Surrogate-model predictions

Calculations on a nearest-neighbor pair of substitutional copper on the hafnium sublattice and copper substituting for hafnium in monoclinic HfO2 with estimated HSE06 yield a binding energy (attraction positive) for Cu_Hf(0) + Cu_Hf(+1) → Cu_Hf–Cu_Hf(+1) of 1.1 eV.

With estimated HSE06, we obtain for B on C's site next to interstitial Cu in 4H-SiC a binding energy in the neutral charge state of 3.32 eV.

Calculations on interstitial Li complexed with interstitial vanadium in GaN with ML-HSE06 hybrid DFT yield an E_bind ((Li_i-vanadium_i)²⁺ from Li_i⁺ + vanadium_i⁺, energy released on pairing) of -0.1 eV.

With ML-HSE06, we obtain for Sn on Al's site next to Zr on Al's site in wurtzite AlN in P63mc a complex binding energy for total charge 0 of 1.19 eV.

Calculations on one C atom in place of a host O atom as a nearest neighbour of a single Sn atom replacing Al in theta-Al2O3 with ML-predicted HSE06 (remark: shallow levels aren't counted) yield a E_C − ε(+4/+3) of 5.64 eV.

Calculations on a Li_i interstitial beside I replacing an O atom in beta-Ga2O3 in C2/m with ML-HSE06 yield a stabilization energy of the pair in I_O(+2) + Li_i(+1) → I_O–Li_i(+3) of -0.47 eV.

Calculations on the C interstitial carrying total charge -2 in ZnSe (zinc-blende) with ML-HSE06 yield a migration barrier of 1.26 eV.

Calculations on N migration by the vacancy mechanism in SiO2 in P3221 (α-quartz, on O's site, paired with a vacancy of O, charge +3) with ML-predicted r2SCAN yield an energy barrier for diffusion (excluding formation) of 3.37 eV.

With surrogate HSE06, we obtain for substitutional W on the Hf sublattice beside substitutional B on the Hf sublattice in HfZrO4 in Pc (an ordered alloy) (remark: shallow levels aren't counted) an energy of the -3/-4 transition above the valence band top of 5.1 eV.

With ML-predicted HSE06, we obtain for substitutional Si on the Sn site immediately neighbouring F substituting for O in rutile SnO2 (remark: shallow levels aren't counted) a E(+2/+1) − E_VBM of 0.11 eV.

With surrogate HSE06, we obtain for Mg on the Ga sublattice directly beside Fe at an interstitial site in zinc-blende GaAs in F-43m a defect-pair binding energy for Mg_Ga(-1) + Fe_i(0) → Mg_Ga–Fe_i(-1) of 0.18 eV.

With surrogate HSE06, we obtain for a complex of Zn substituting for In and one Ca atom in place of a host In atom at nearest-neighbour separation in bixbyite In2O3 (remark: shallow levels aren't counted) a (0/-1) level measured from the valence band maximum of 1.35 eV.

With ML-predicted HSE06, we obtain for a complex of the B_In substitutional defect and substitutional Na on the Zn site at nearest-neighbour separation in InGaZnO4 in P2/m (an ordered alloy) a binding energy (positive if they attract) (between neutral defects) of 0.89 eV.

Calculations on Hf at a site normally held by Zn adjacent to F at a site normally held by O in wurtzite ZnO in P63mc with estimated HSE06 (remark: shallow levels aren't counted) yield a transition level above valence band (+3/+1) of 2.32 eV.

Calculations on vanadium migration by the interstitial mechanism in Si2N2O in Cmc21 (orthorhombic, charge +1) with estimated HSE06 yield a migration barrier of 0.53 eV.

Calculations on the nearest-neighbour configuration of a single Se atom replacing P and the Ga_P substitutional defect in zinc-blende InP with ML-HSE06 yield a pair binding energy for a Fermi level at mid-gap of 0.25 eV.

With ML-predicted HSE06, we obtain for the Zn_Y-Cu_i pair in cubic Y2O3 in Ia-3 a binding energy with pair and constituents neutral of 4.92 eV.

Calculations on Hf on Zn moving with a neighbouring V_Zn, q = -2 in ZnTe in F-43m (zinc-blende) with ML-estimated r2SCAN yield a diffusion barrier of 1.56 eV.

Calculations on the V_Ge-Cl_i pair in Ge-I with ML-HSE06 (remark: shallow levels aren't counted) yield a transition level above valence band (0/-1) of 0.2 eV.

Calculations on substitutional Ni on the Be site adjacent to Si on the Be sublattice in wurtzite BeO with surrogate HSE06 (remark: shallow levels aren't counted) yield a ε(0/-2) measured down from the conduction band edge of 2.25 eV.

With surrogate HSE06, we obtain for the Ti_Zr-Ti_Zr pair in monoclinic ZrO2 a binding energy with pair and constituents neutral of 0.11 eV.

Calculations on As in place of one S atom beside Al in place of one Mo atom in bulk 2H-MoS2 with ML-predicted HSE06 yield a neutral binding energy of 0.7 eV.

With ML-predicted HSE06 hybrid DFT, we obtain for a defect pair of a substitutional S impurity and vanadium at an interstitial site in c-elemental silicon a binding energy of the complex (neutral pair from neutral constituents, isolated defects minus complex) of 1.65 eV.

Calculations on a Fe_i interstitial beside an In_Ge substitution in rutile GeO2 with ML-predicted HSE06 yield a binding energy of the pair in charge state 0 of 0.59 eV.